Estimates for ideal, clean interfaces

Pm-3m SrTl(111) on R-3c Zr3O(0001)
functional: ML-r2SCAN+rVV10
work of separation (WoS): 2.33 J m-2

hexagonal TiSe (10-10) covered by rock-salt GdSb (100)
functional: ML-r2SCAN+rVV10
work of separation (WoS): 1.24 J m-2

Pnma ZrGe(001) on Pnma PdGe(011)
functional: ML-r2SCAN+rVV10
work of separation (WoS): 1.9 J m-2

4H SiC(11-20) on P21/m TiS3(001)
functional: ML-r2SCAN+rVV10
work of separation (WoS): 0.86 J m-2